Neural-network predictions for materials that may not exist (not calculations).

Formula; Space group; Method; Surface energy σ [J m⁻²]
trigonal DyGaIrO6 (10-10) surface; P-31c; ML-r²SCAN; 1.28